Machine-learning estimates, not calculations

formula & theory & remark & ideal work of separation [J/m²] \\
\hline
Mo$_2$B(101) on a NbPd$_3$(101) substrate & ML-estimated r2SCAN+rVV10 & - & 5.38 \\
MoO$_3$(100) with a Ce(001) overlayer & ML-estimated r2SCAN+rVV10 & this method failed a lab check: a work of adhesion's change between two substrates & 4.69 \\
MgAl$_2$O$_4$(100) on a CaS(100) substrate & ML-estimated r2SCAN+rVV10 & - & 1.48 \\
TiRu(110) on a CoSi$_2$(110) substrate & ML-estimated r2SCAN+rVV10 & - & 4.57 \\
P-3m1 Cs2PtC2(10-10) on Pnma CaSnO3(001) & ML-estimated r2SCAN+rVV10 & - & 0.56 \\
YRh$_2$(111) on a VRh$_3$(110) substrate & ML-estimated r2SCAN+rVV10 & - & 4.53 \\
PtS(110) on a ScVO$_4$(110) substrate & ML-estimated r2SCAN+rVV10 & - & 0.65 \\
Lu(0001) on a Co$_2$AlSi$_2$(0001) substrate & ML-estimated r2SCAN+rVV10 & - & 3.73 \\
cubic ZnS(110) on a BaTiF$_6$(11$\bar{2}$0) substrate & ML-estimated r2SCAN+rVV10 & - & 0.22 \\
YGa$_2$(10$\bar{1}$1) on a Ru(0001) substrate & ML-estimated r2SCAN+rVV10 & - & 3.37 \\
DyH$_2$(111) on a hexagonal GaN(0001)B substrate & ML-estimated r2SCAN+rVV10 & this method failed a lab check: work of separation & 2.47 \\
Pt$_2$Si(100) on a Cu$_2$MgSiS$_4$(010) substrate & ML-estimated r2SCAN+rVV10 & this method failed a lab check: work of separation & 1.14 \\
Mo$_2$C(010) on a MgF$_2$(110) substrate & ML-estimated r2SCAN+rVV10 & this method failed a lab check: work of separation & 0.88 \\
ZrN(100) on a BaZrO$_3$(100) substrate & ML-estimated r2SCAN+rVV10 & this method failed a lab check: work of separation & 1.44 \\
Zr$_2$InN(10$\bar{1}$0) on a Th$_3$N$_4$(0001) substrate & ML-estimated r2SCAN+rVV10 & this method failed a lab check: work of separation & 1.51 \\
P63/mmc Ti2AlC(0001) on C2/c BiVO4(010) & ML-estimated r2SCAN+rVV10 & this method failed a lab check: work of separation & 3.97 \\
SnTe(111) on a NaLuS$_2$(0001) substrate & ML-estimated r2SCAN+rVV10 & - & 0.62 \\
SrPd$_2$(111) on a RbLuSe$_2$(10$\bar{1}$4) substrate & ML-estimated r2SCAN+rVV10 & this method failed a lab check: work of separation & 0.93 \\
IrSi(101) on a ThN(100) substrate & ML-estimated r2SCAN+rVV10 & - & 2.63 \\
BaAgSb(10$\bar{1}$0) on an ErAuSn(110) substrate & ML-estimated r2SCAN+rVV10 & - & 1.17 \\
Pd$_3$B(001) on a Tb(0001) substrate & ML-estimated r2SCAN+rVV10 & - & 3.72 \\
SrSn(010) on a BaSi$_2$O$_5$(100) substrate & ML-estimated r2SCAN+rVV10 & this method failed a lab check: work of separation & 0.76 \\
Si$_2$N$_2$O(010) with an Au(111) overlayer & ML-estimated r2SCAN+rVV10 & this method failed its lab check & 1.23 \\
MgAu(111) on a SiGe(110) substrate & ML-estimated r2SCAN+rVV10 & this method failed a lab check: work of separation & 1.92 \\